Estimates, from a fitted model

For each compound: ML-estimated bandgap [eV]; ML-estimated hardness [gigapascals]
PtRb2I4: 1.43 0.63
Cs2SnAs2Se6: 1.48 0.70
Rb0.2K0.8PrTe4: 0.91 1.44
NaCuPS3: 2.61 2.02
CsP2: 1.96 1.73
KSbTe2: 0.50 0.74
Bi1.25Sb0.75Te2.1Se0.9: 0.24 0.81
GaSbH9C3Br3: 3.56 1.12
CdSe0.88S0.12: 1.74 0.94
Si9P6N22: 5.41 25.4
Li0.94Fe0.15Co0.85O2: 1.43 6.9
Bi2GdHO4: 2.40 3.56
InAl3MgK11F25: 8.49 1.79
Sr0.05Eu0.95In2Ge4Ir4: 0.24 7.0
Co2Cd4Ta4SiO18: 3.18 7.8
SrCaPF (P4/nmm): 1.99 3.81
K2Pd0.99Mg0.01O2: 1.92 3.23
Li2VCl3O11: 3.46 1.58
GdK3P2S8: 3.24 1.51
Ca0.14Zn0.86Ga2O4: 4.41 11.4
Rh2CeSeO8: 1.70 8.0
Fe11Si19: 0.68 12.6
Lu0.13Nd0.87VO4: 3.59 5.9
YNaTe2: 2.29 1.36
EuNaS4Ge: 1.85 1.97
SrNd0.04Bi0.96ClO2: 3.53 2.10
Zr2RuNi0.06Pd0.94Sb2: 0.79 6.7
NaSe2NO4F2: 3.79 1.25
CuO3: 1.74 3.96
Cs2SrAs0.05P1.95O7: 6.59 2.85
Ba2InSbO6 (P21/c): 3.13 9.6
Li2GeCoO4: 3.64 4.74